Estimates for ideal, clean interfaces

We ran estimated r2SCAN+rVV10 on tetragonal Ta₂Si(101)/tetragonal CuAl₂(110) and found that its work of separation is 3.3 J/m².
When orthorhombic V₃B₄(001)/body-centered tetragonal In(101) is calculated with estimated r2SCAN+rVV10, the work of separation is 3.27 J/m².
We ran estimated r2SCAN+rVV10 on P63/mmc TaS2(0001) on F-43m InAs(110) (remark: this method failed a lab check: work of separation) and found that its work of separation is 0.36 J/m².
When tetragonal Y₂BiO₂(001)/tetragonal Pd₄Se(110) is calculated with estimated r2SCAN+rVV10, the work of separation is 3.4 J/m².